# Surrogate-model predictions for known or invented materials (not simulated directly)

[ML-r²SCAN+rVV10] (11-1) Ir2SP surface [P2_1/c, #14]: work function = 5.14 eV
[ML-r²SCAN] (310) SnIn4 surface [Im-3m, #229]: work function = 3.96 eV
[ML-r²SCAN] CaSn7 [Fm-3m], (110) surface: work function = 3.88 eV
[ML-r²SCAN] (130) Gd3Y4C3Cl8 surface [Cmcm, #63]: work function = 3.08 eV
[ML-r²SCAN] (-111) CuNi3Ge6B4Ru2 surface [P1, #1]: work function = 4.80 eV
[ML-r²SCAN] (510) Sc4Rh surface [C2/m, #12]: work function = 3.56 eV
[ML-r²SCAN] (0001) ScPt3 surface [R-3m, #166]: work function = 5.04 eV
[ML-r²SCAN+rVV10] (130) ZrTa4Si2C3 surface [Cmcm, #63]: work function = 4.13 eV